Surrogate-model predictions

When Pd at a substitutional site neighboring an interstitial vanadium atom in silicon-I is calculated with ML-estimated HSE06, the complex binding energy (Pd_Si^× + vanadium_i^• → (Pd_Si-vanadium_i)^•, energy cost of separating the pair) is 1.26 eV. When a Ga dopant on a Zr site neighboring a W dopant on a Zr site in monoclinic zirconia is calculated with surrogate HSE06, the complex binding energy (Ga_Zr′ + W_Zr′ → (Ga_Zr-W_Zr)′′, energy cost of separating the pair) is -0.02 eV. When an interstitial Cu atom neighboring an interstitial vanadium atom in 3C-silicon carbide (F-43m) is calculated with surrogate HSE06, the complex binding energy (Cu_i^• + vanadium_i^••• → (Cu_i-vanadium_i)^••••, energy cost of separating the pair) is -0.87 eV. We ran surrogate HSE06 on a Ti dopant on a Hf site neighboring an interstitial Co atom in monoclinic hafnium oxide (P21/c) and found that its complex binding energy (Ti_Hf^× + Co_i^• → (Ti_Hf-Co_i)^•, energy cost of separating the pair) is 0.37 eV.